Properties predicted by machine learning for known or invented materials (not first-principles results).

Task: estimate the ML-r2SCAN result for tetragonal Pt₃AsP (I4/mmm).
Answer: DOS(E_F) 0.359 per eV per atom